Q: What does ML-r2SCAN give for the (101) surface of Zr2TiSiO8 (space group I-42m)?
A: The surface formation energy is 1.40 J/m2.